Estimated by a model fitted to DFT

According to ML-predicted r2SCAN, Ta atom at an interstitial site in the +3 charge state in Si [Fd-3m] (diamond-cubic) has a migration barrier of 1.9 eV.
According to ML-HSE06, the first-neighbour pair formed by a single Ni interstitial and an empty Al lattice site in α-Al2O3 [R-3c] has a fixed-charge binding energy for v_Al(-3) + Ni_i(0) → v_Al–Ni_i(-3) of 1.14 eV.
At the ML-r2SCAN level, P in interstitial configuration in charge state +1 in GaN (wurtzite) shows a kinetic barrier to long-range diffusion of 1.21 eV.
According to ML-predicted HSE06, a complex of Te occupying one P site and Nb substituting for Ga at nearest-neighbour separation in zinc-blende GaP [F-43m] has a binding energy of the +2 complex of -0.14 eV.
At the ML-HSE06 level, the nearest-neighbour configuration of the Al_Hf substitutional defect and O at an interstitial site in HfO2 [Pca21] shows a complex binding energy, Al_Hf(0) + O_i(+2) → Al_Hf–O_i(+2) of 1.23 eV.
According to ML-estimated HSE06, a nearest-neighbor pair of a F atom at an interstitial site and Sn replacing a Ga atom in beta-Ga2O3 [C2/m] has a binding energy at E_F = mid-gap of 0.63 eV.
According to ML-HSE06, Cl at an O site beside C on the O site in cubic Y2O3 [Ia-3] (remark: shallow levels aren't counted) has a location of ε(+5/+3) above the valence band edge of 2.41 eV.
According to ML-predicted HSE06, a single As atom replacing O adjacent to a single P atom replacing Si in hafnon, HfSiO4 has an energy lowering upon pairing, As_O(-1) + P_Si(-1) → As_O–P_Si(-2) of 0.93 eV.
According to ML-predicted HSE06 hybrid DFT, a C substitutional on O adjacent to a vanadium interstitial defect in rutile stannic oxide [P42/mnm] has a binding energy (positive if they attract) (C_O(+2) + vanadium_i(+3) → C_O–vanadium_i(+5)) of -1.01 eV.
According to estimated r2SCAN, interstitial Mn carrying total charge +3 in zinc-blende CdTe has an activation energy for migration of 0.79 eV.
According to surrogate r2SCAN, vacancy-mediated W_C (V_C partner) carrying total charge -2 in diamond has a migration barrier of 7.8 eV.
According to estimated HSE06, boron substituting for silicon next to a Be_i interstitial in alpha-quartz SiO2 has a reaction energy gain for B_Si(-1) + Be_i(+2) → B_Si–Be_i(+1) of 3.53 eV.